Estimates, from a fitted model

For each compound: ML-estimated Debye temperature θ_D [K]; ML-estimated volume per atom [Å³ per atom]; ML-estimated melting temperature [K]
NbTaTiWZr: 257 18.39 2000
Na₁.₆Al₀.₉₈Si₀.₄Ga₀.₀₁₄: 345 24.1 870
EuCo₀.₂Ni₁.₈As₂ (No. 139): 228 16.99 1500
Ag₀.₆W₀.₄B₂: 578 9.48 2000
Al₂Fe: 596 13.07 1500
LaNi2PSn: 327 17.70 1600
Ti3Si2Ge: 589 15.24 2000
AsCuSe₄Zn₂: 250 22.8 1000